Wherever a method is named below, the value is a machine-learned estimate of what it would give, not a calculation or measurement. Some random noise has been added.

The estimated r2SCAN+rVV10 functional places the relaxed separation work (lower of the values for leaving the impurity on the film or on the substrate) for Sb(0001) deposited over 1.3e15 atoms/cm² of carbon on PdCoO₂(011̄2) (remark: this method has passed no lab check, and failed one on pairs that react) at 0.35 J m-2.
For Cr(110) on baddeleyite-type HfO₂(111) with 0.88 ML of chlorine between them (remark: this method failed a lab check: a work of adhesion's change between two substrates), we find the estimated r2SCAN+rVV10 film-substrate work of separation (including relaxation, with the impurity remaining on the surface where it is more stable) to be 0.6 J m-2.
Estimated film-substrate work of separation (including relaxation, with the impurity remaining on the surface where it is more stable) for Pt(111) on Ga-terminated Ti₂GaC(0001) with manganese at an areal density of 14.1 nm^-2 between them (remark: not checked against measurements) (estimated r2SCAN meta-GGA): 4.0 J m-2.
Turning to W(110) on Ti-terminated Ti₅Si₃(0001) with chromium at 0.40 monolayer coverage where the two meet (remark: not checked against measurements), the estimated r2SCAN meta-GGA relaxed work of separation (cost per unit area of detaching the film, with the impurity on the more favourable face) amounts to 4.6 J m-2.
For a film of Pt(001) on α-cristobalite-type SiO₂(101) with nitrogen impurities at 1.2e15 cm⁻² at the interface (remark: not checked against measurements), the estimated r2SCAN meta-GGA interfacial work of separation (both surfaces relaxed, impurity retained by the one that binds it more strongly) is 0.11 J m-2.
Based on estimated r2SCAN+rVV10, the interfacial work of separation (both surfaces relaxed, impurity retained by the one that binds it more strongly) for the Nb(110)/SrO-terminated SrTiO₃(001) interface after the addition of 0.80 ML of boron (remark: this method failed a lab check: a work of adhesion's change between two substrates) is estimated at about 1.6 J m-2.
According to estimated r2SCAN+rVV10, the work of separation after relaxation for an overlayer of TiN(001) on N-terminated tungsten carbide-type TaN(101̄2) with 8.2e14 boron atoms per square centimetre at the buried interface (remark: this method has passed no lab check, and failed one on pairs that react) equals 1.66 J m-2.
The estimated r2SCAN+rVV10 prediction for the work of separation of the Sb(0001)/Si-terminated W₅Si₃(110) boundary decorated with 8.2 atoms/nm² of fluorine (remark: this method has passed no lab check, and failed one on pairs that react) is about 0.3 J m-2.
In this work, the relaxed separation work for a film of Pb(111) on Si-terminated RuSi(111) with 6.8 atoms of chlorine per square nanometre at the interface (remark: this method has passed no lab check, and failed one on pairs that react) at the estimated r2SCAN+rVV10 level is 0.5 J m-2.
With exchange and correlation described by estimated r2SCAN meta-GGA, the separation energy per unit area (after relaxation, impurity kept on the side that minimizes the energy) for the Pd(001)/CaO(001) junction incorporating boron impurities at 1.1e15 cm⁻² (remark: not checked against measurements) is 2.0 J m-2.
Checked the estimated r2SCAN+rVV10 work of separation (relaxed separated slabs minus the joined interface, per unit area, with the impurity on its preferred side) for Y(0001) on Ta-terminated Ta₂B(001) with hydrogen at a dose of 8.2e14 cm^-2 between them (remark: this method has passed no lab check, and failed one on pairs that react) and got 2.7 J m-2.
The value we adopt for the estimated r2SCAN meta-GGA relaxed film-substrate work of separation of an overlayer of Au(001) on baddeleyite-type HfO₂(111) with 12.3 sulfur atoms per square nanometre at the buried interface (remark: not checked against measurements) is about 0.18 J m-2.
In this work, the relaxed work of separation (cost per unit area of detaching the film, with the impurity on the more favourable face) for Pd(001) on baddeleyite-type ZrO₂(1̄11) with phosphorus at an areal density of 3.4 nm^-2 trapped beneath the film (remark: not checked against measurements) at the estimated r2SCAN meta-GGA level is 0.4 J m-2.
For a film of W(110) on MgO(001) with silicon at a dose of 1.0e15 cm^-2 at the interface (remark: this method failed a lab check: a work of adhesion's change between two substrates), estimated r2SCAN+rVV10 gives the separation energy per unit area (after relaxation, impurity kept on the side that minimizes the energy) as 0.7 J m-2.
Based on estimated r2SCAN meta-GGA, the relaxed work of adhesion for Cu(111)/corundum-type Al₂O₃(112̄0) with oxygen at 12.2 atoms per nm² between film and substrate (remark: not checked against measurements) is estimated at 0.88 J m-2.
For Au(001) bonded to MgGa₂O₄(001) with 4.3 oxygen atoms per square nanometre in between (remark: not checked against measurements), the estimated r2SCAN meta-GGA relaxed work of separation (cost per unit area of detaching the film, with the impurity on the more favourable face) is 0.47 J m-2.
